ML estimates for materials that may not exist.

[ML-r2SCAN+rVV10, without spin-orbit coupling, averaged at 300 K, over all directions] AlZnMgLiTe₄ in I4̄, #82: mean hole mass = 0.8 mₑ
[ML-r2SCAN+rVV10] Cs₄Sb₂O₅ in Cm, #8: hole mass = 3.1 m_e
[ML-r2SCAN+U] manganese indium oxide Mn₂In₂O₇ in Fd3̄m, #227: hole mass = 2.4 m_e
[ML-r²SCAN] RuHfBi₁₂Y₂O₂₄ in R3̄, #148: hole mass = 11 m_e